Within an ML model of a dielectric-dependent hybrid+SOC, the PbSnO3/AgSb0.75Ta0.25O3 interface, strained to SrTiO3 (001) (remark: this method failed a lab check) is found to have an electron barrier from the first layer into the second of -1.1 eV.
Within an ML model of a dielectric-dependent hybrid+SOC, the BaZrO3/LaY0.5Al0.5O3 interface, strained to BaSnO3 (001) (remark: this method failed a lab check) is found to have an electron barrier from the first layer into the second of 1.7 eV.
Within an ML model of a dielectric-dependent hybrid+SOC, SrHf0.75Ti0.25O3/Ba0.5Sr0.5HfO3 on Ba0.5Sr0.5Zr0.75Sn0.25O3(001) (remark: this method failed a lab check) is found to have an electron barrier from the first layer into the second of 1.0 eV.
Within an ML model of a dielectric-dependent hybrid+SOC, the β-Ga1.75In0.25O3/β-Ga1.25Al0.75O3 interface, strained to β-Al0.75In0.5Ga0.75O3 (001) (remark: this method failed a lab check) is found to have an electron barrier from the first layer into the second of 0.7 eV.
the Sr0.5Pb0.5Sn0.75Ti0.25O3/Pb0.5Ba0.5HfO3 interface, strained to Ba0.5Pb0.5ZrO3 (001) was studied in an ML model of a dielectric-dependent hybrid+SOC (remark: this method failed a lab check), where its electron barrier from the first layer into the second equals 0.6 eV.
the β-Al0.25In0.25Ga1.5O3/β-Ga1.5Al0.5O3 interface, strained to β-Al1.5In0.25Ga0.25O3 (−201) was studied in an ML model of a dielectric-dependent hybrid+SOC (remark: this method failed a lab check), where its electron barrier from the first layer into the second equals 0.3 eV.
the SrHf0.75Zr0.25O3/LaScO3 interface, strained to SrTiO3 (001) was studied in an ML model of a dielectric-dependent hybrid+SOC (remark: this method failed a lab check), where its electron barrier from the first layer into the second equals 0.5 eV.
Sr0.5Pb0.5HfO3/BaHf0.75Ge0.25O3 on PbSnO3(001) was studied in an ML model of a dielectric-dependent hybrid+SOC (remark: this method failed a lab check), where its electron barrier from the first layer into the second equals 0.6 eV.
β-AlIn0.5Ga0.5O3/β-AlGaO3 on β-Ga2O3(−201) was studied in an ML model of a dielectric-dependent hybrid+SOC (remark: this method failed a lab check), where its electron barrier from the first layer into the second equals 0.5 eV.
the Ba0.5Pb0.5Ti0.5Ge0.5O3/SrHf0.25Zr0.75O3 interface, strained to PbHf0.25Sn0.75O3 (001) was studied in an ML model of a dielectric-dependent hybrid+SOC (remark: this method failed a lab check), where its electron barrier from the first layer into the second equals 1.5 eV.
the Bi0.5La0.5ScO3/LaLuO3 interface, strained to La0.5Bi0.5Ga0.75Sc0.25O3 (001) was studied in an ML model of a dielectric-dependent hybrid+SOC (remark: this method failed a lab check), where its electron barrier from the first layer into the second equals 2.5 eV.
Within an ML model of a dielectric-dependent hybrid+SOC, the β-AlGa0.75In0.25O3/β-Ga0.5Al1.5O3 interface, strained to β-Al1.25In0.25Ga0.5O3 (010) (remark: this method failed a lab check) is found to have an electron barrier from the first layer into the second of 0.9 eV.
Within an ML model of a dielectric-dependent hybrid+SOC, the Bi0.5La0.5ScO3/Sr0.5Pb0.5Sn0.25Ti0.75O3 interface, strained to NdScO3 (001) (remark: this method failed a lab check) is found to have an electron barrier from the first layer into the second of -1.1 eV.
Within an ML model of a dielectric-dependent hybrid+SOC, the LaSc0.75Al0.25O3/KSb0.75Ta0.25O3 interface, strained to SrTiO3 (001) (remark: this method failed a lab check) is found to have an electron barrier from the first layer into the second of -3.5 eV.
β-Al0.75Ga1.25O3/β-Al0.25In0.5Ga1.25O3 on β-Ga2O3(001) was studied in an ML model of a dielectric-dependent hybrid+SOC (remark: this method failed a lab check), where its electron barrier from the first layer into the second equals -0.8 eV.
Within an ML model of a dielectric-dependent hybrid+SOC, the Ba0.5Sr0.5Hf0.5Sn0.5O3/NaSbO3 interface, strained to AgTaO3 (001) (remark: this method failed a lab check) is found to have an electron barrier from the first layer into the second of -3.9 eV.
Within an ML model of a dielectric-dependent hybrid+SOC, the BiGaO3/LaGaO3 interface, strained to LaGaO3 (001) (remark: this method failed a lab check) is found to have an electron barrier from the first layer into the second of 1.5 eV.
Within an ML model of a dielectric-dependent hybrid+SOC, the KTaO3/SrHfO3 interface, strained to LaAl0.75Ga0.25O3 (001) (remark: this method failed a lab check) is found to have an electron barrier from the first layer into the second of 2.4 eV.
the β-Ga0.75Al1.25O3/β-Al1.5In0.25Ga0.25O3 interface, strained to β-Al0.5Ga1.5O3 (001) was studied in an ML model of a dielectric-dependent hybrid+SOC (remark: this method failed a lab check), where its electron barrier from the first layer into the second equals -0.3 eV.
Within an ML model of a dielectric-dependent hybrid+SOC, β-Al0.5Ga1.5O3/β-Al1.25In0.5Ga0.25O3 on β-In0.25Ga1.75O3(001) (remark: this method failed a lab check) is found to have an electron barrier from the first layer into the second of 0.2 eV.
Within an ML model of a dielectric-dependent hybrid+SOC, the β-AlGa0.5In0.5O3/β-Ga1.25Al0.75O3 interface, strained to β-AlGaO3 (−201) (remark: this method failed a lab check) is found to have an electron barrier from the first layer into the second of 0.4 eV.
the K0.5Ag0.5Ta0.5Nb0.5O3/SrTiO3 interface, strained to PbSn0.5Ti0.5O3 (001) was studied in an ML model of a dielectric-dependent hybrid+SOC (remark: this method failed a lab check), where its electron barrier from the first layer into the second equals 0.3 eV.
Within an ML model of a dielectric-dependent hybrid+SOC, the β-Ga1.5Al0.5O3/β-Ga0.75Al1.25O3 interface, strained to β-Ga2O3 (−201) (remark: this method failed a lab check) is found to have an electron barrier from the first layer into the second of 0.7 eV.
Within an ML model of a dielectric-dependent hybrid+SOC, the BaSnO3/Sr0.5Ba0.5HfO3 interface, strained to LaLu0.75Y0.25O3 (001) (remark: this method failed a lab check) is found to have an electron barrier from the first layer into the second of 3.1 eV.
Within an ML model of a dielectric-dependent hybrid+SOC, the KNb0.5Ta0.5O3/Pb0.5Sr0.5HfO3 interface, strained to KTa0.5Nb0.5O3 (001) (remark: this method failed a lab check) is found to have an electron barrier from the first layer into the second of 1.5 eV.
Ca0.5Pb0.5SnO3/Ba0.5Sr0.5TiO3 on PrScO3(001) was studied in an ML model of a dielectric-dependent hybrid+SOC (remark: this method failed a lab check), where its electron barrier from the first layer into the second equals -0.5 eV.
NaTa0.75Sb0.25O3/AgNbO3 on CaTiO3(001) was studied in an ML model of a dielectric-dependent hybrid+SOC (remark: this method failed a lab check), where its electron barrier from the first layer into the second equals -1.3 eV.
the La0.5Bi0.5Al0.75Sc0.25O3/SrTiO3 interface, strained to PrScO3 (001) was studied in an ML model of a dielectric-dependent hybrid+SOC (remark: this method failed a lab check), where its electron barrier from the first layer into the second equals -0.7 eV.
Within an ML model of a dielectric-dependent hybrid+SOC, the KNb0.25Ta0.75O3/Pb0.5Ca0.5ZrO3 interface, strained to LSAT (001) (remark: this method failed a lab check) is found to have an electron barrier from the first layer into the second of 2.0 eV.
the NaNbO3/YScO3 interface, strained to AgNbO3 (001) was studied in an ML model of a dielectric-dependent hybrid+SOC (remark: this method failed a lab check), where its electron barrier from the first layer into the second equals 3.5 eV.
Within an ML model of a dielectric-dependent hybrid+SOC, the YScO3/Ba0.5Sr0.5Ti0.25Ge0.75O3 interface, strained to LaGaO3 (001) (remark: this method failed a lab check) is found to have an electron barrier from the first layer into the second of -2.9 eV.
the NaTaO3/BaTiO3 interface, strained to AgNbO3 (001) was studied in an ML model of a dielectric-dependent hybrid+SOC (remark: this method failed a lab check), where its electron barrier from the first layer into the second equals -0.5 eV.